These calculated values have been blurred a little, so none is exact

* MgO (Fm-3m), Ga on Mg's site next to Ga on Mg's site: approximate HSE06 pairing energy (neutral defects, positive means attraction) 0.79 eV
* C (Fd-3m), Al on C's site next to a vacancy of C: approximate HSE06 pairing energy (neutral defects, positive means attraction) 7.39 eV
* alpha-quartz SiO2, substitutional S impurity at the O site next to a substitutional Zr impurity at the Si site: approximate HSE06 (remark: S_O–Zr_Si(+3) may not be converged; S_O(+2) may not be converged; the host may rearrange around S_O(+2)) pairing energy (S_O[2+] + Zr_Si[0] + h⁺ → (S_O–Zr_Si)[3+], positive means attraction) 2.5 eV
* 4H-SiC (P63mc), interstitial C next to interstitial N: approximate HSE06 (remark: N_i can rearrange into a lower defect) pairing energy (Fermi energy at the valence band edge, positive means attraction) 2.5 eV
* monoclinic ZrO2 (P21/c), C on O's site next to Si on Zr's site: approximate HSE06 (remark: the host may rearrange around C_O(+4)) pairing energy (C_O[4+] + Si_Zr[0] → (C_O–Si_Zr)[4+], positive means attraction) 2.99 eV
* Si, substitutional As next to O in an interstitial position: approximate HSE06 pairing energy (Fermi energy at the valence band edge, positive means attraction) 0.29 eV
* monoclinic Ga2O3, substitutional Be impurity at the Ga site next to a substitutional Mg impurity at the Ga site: approximate HSE06 pairing energy (Be_Ga[0] + Mg_Ga[-] → (Be_Ga–Mg_Ga)[-], positive means attraction) 0.11 eV
* GaN, substitutional As impurity at the N site next to a substitutional Zn impurity at the Ga site: approximate HSE06 (remark: As_N–Zn_Ga can rearrange into a lower defect) pairing energy (As_N[0] + Zn_Ga[-] → (As_N–Zn_Ga)[-], positive means attraction) 0.12 eV
* h-BN (P63/mmc), B on N's site next to C on N's site: approximate HSE06 pairing energy (B_N[-] + C_N[-] → (B_N–C_N)[2-], positive means attraction) -1.04 eV
* hexagonal La2O3, substitutional F impurity at the O site next to a substitutional Zr impurity at the La site: approximate HSE06 pairing energy (Fermi level at the host's own trapped hole's level, positive means attraction) 0.2 eV
* monoclinic HfO2 (P21/c), Sc on Hf's site next to Si on Hf's site: approximate HSE06 pairing energy (neutral defects, positive means attraction) 1.07 eV
* cubic BAs (F-43m), Be on B's site next to a vacancy of As: approximate HSE06 (remark: Be_B–v_As(-1) can rearrange into a lower defect; Be_B–v_As can rearrange into a lower defect; v_As(-1) can rearrange into a lower defect) pairing energy (Fermi energy at the conduction band edge, positive means attraction) 0.73 eV
* GaSb, substitutional Te impurity at the Sb site next to a vacancy on the Ga sublattice: approximate HSE06 pairing energy (Te_Sb[+] + V_Ga[2-] → (Te_Sb–V_Ga)[-], positive means attraction) 0.69 eV
* InGaZnO4 (P2/m), vacancy of Ga next to interstitial H, an ordered alloy: approximate HSE06 (remark: v_Ga can rearrange into a lower defect) pairing energy (V_Ga[3-] + H_i[+] → (V_Ga–H_i)[2-], positive means attraction) 2.51 eV
* rhombohedral LaAlO3, substitutional Si impurity at the Al site next to H in an interstitial position: approximate HSE06 (remark: Si_Al–H_i(+2) is lower with its parts further apart) pairing energy (Fermi energy at mid-gap, positive means attraction) -0.34 eV
* sinoite (Si2N2O), substitutional Al impurity at the Si site next to a substitutional C impurity at the N site: approximate HSE06 (remark: the host may rearrange around Al_Si–C_N(+2)) pairing energy (Al_Si[+] + C_N[+] → (Al_Si–C_N)[2+], positive means attraction) 2.15 eV
* CdTe, substitutional Br impurity at the Te site next to a vacancy on the Cd sublattice: approximate HSE06 pairing energy (neutral defects, positive means attraction) 2.15 eV
* AlN, substitutional S impurity at the N site next to a substitutional Sc impurity at the Al site: approximate HSE06 pairing energy (neutral defects, positive means attraction) 0.35 eV
* theta-Al2O3, substitutional Ga impurity at the Al site next to a vacancy on the Al sublattice: approximate HSE06 pairing energy (neutral defects, positive means attraction) -0.39 eV
* bixbyite Sc2O3, substitutional Mg impurity at the Sc site next to H in an interstitial position: approximate HSE06 pairing energy (Mg_Sc[0] + H_i[+] → (Mg_Sc–H_i)[+], positive means attraction) 0.5 eV
* zinc-blende GaAs (F-43m), Ga on As's site next to Se on As's site: approximate HSE06 pairing energy (Ga_As[2-] + Se_As[+] → (Ga_As–Se_As)[-], positive means attraction) 0.68 eV
* cubic Y2O3 (Ia-3), substitutional Ca impurity at the Y site next to a vacancy on the O sublattice: approximate HSE06 pairing energy (Ca_Y[-] + V_O[+] → (Ca_Y–V_O)[0], positive means attraction) 0.48 eV
* ZnO, substitutional S impurity at the O site next to a vacancy on the Zn sublattice: approximate HSE06 (remark: S_O–v_Zn(+4) can rearrange into a lower defect; S_O–v_Zn(+4) may not be converged; S_O–v_Zn can rearrange into a lower defect; the host may rearrange around S_O(+2)) pairing energy (Fermi energy at the valence band edge, positive means attraction) 5.46 eV
* zinc-blende InP (F-43m), Se on P's site next to Si on In's site: approximate HSE06 pairing energy (neutral defects, positive means attraction) -0.73 eV
* Cu2O (Pn-3m), substitutional Mg impurity at the Cu site next to a substitutional Zn impurity at the Cu site: approximate HSE06 pairing energy (Mg_Cu[+] + Zn_Cu[+] → (Mg_Cu–Zn_Cu)[2+], positive means attraction) -0.36 eV
* cubic In2O3, substitutional C impurity at the O site next to H in an interstitial position: approximate HSE06 pairing energy (C_O[2+] + H_i[+] + 2 e⁻ → (C_O–H_i)[+], positive means attraction) 0.76 eV
* zinc-blende SiGe, substitutional B impurity at the Si site next to a substitutional Sb impurity at the Si site, ordered alloy phase: approximate HSE06 (remark: B_Si(-1) can rearrange into a lower defect) pairing energy (neutral defects, positive means attraction) 1.4 eV
* cubic ZnS, substitutional Cl impurity at the S site next to a substitutional Na impurity at the Zn site: approximate HSE06 pairing energy (Cl_S[+] + Na_Zn[-] → (Cl_S–Na_Zn)[0], positive means attraction) 1.22 eV
* rutile GeO2 (P42/mnm), Ga on Ge's site next to a vacancy of O: approximate HSE06 pairing energy (Ga_Ge[-] + V_O[2+] → (Ga_Ge–V_O)[+], positive means attraction) 0.46 eV
* rutile SnO2 (P42/mnm), substitutional Nb impurity at the Sn site next to a substitutional Sb impurity at the Sn site: approximate HSE06 pairing energy (Nb_Sn[+] + Sb_Sn[+] + e⁻ → (Nb_Sn–Sb_Sn)[+], positive means attraction) -0.08 eV